Estimated by a model fitted to DFT

aluminum nitride, Si_N-Li_Al pair / surrogate HSE06 (remark: shallow levels aren't counted) / charge-state transition level (4+/3+) referenced to the VBM: 0.79 eV